Approximate values from a learned model (not first-principles results)

When triclinic H11IO4Si15 [P-1] is calculated with ML-r2SCAN+rVV10, the mean electron mass is 1.62 electron masses. When Sr2Ca11PoSe12 [I4/mmm] is calculated with ML-r2SCAN+rVV10, the mean electron mass is 0.41 electron masses.